Estimated by a model fitted to DFT

Nb3Au(100) with a ScB2(11-20) overlayer
functional: estimated r2SCAN+rVV10
work of separation: 4.62 J/m²

Mo2GaC(10-12) with a SmRh(110) overlayer
functional: estimated r2SCAN+rVV10
work of separation: 3.14 J/m²

Ca3WO6(010) with a Hf5Ge3(10-10) overlayer
functional: estimated r2SCAN+rVV10
remark: this method failed a lab check: work of separation
work of separation: 2.57 J/m²

Al5C3N(0001) with a ZnGa2O4(111) overlayer
functional: estimated r2SCAN+rVV10
work of separation: 2.05 J/m²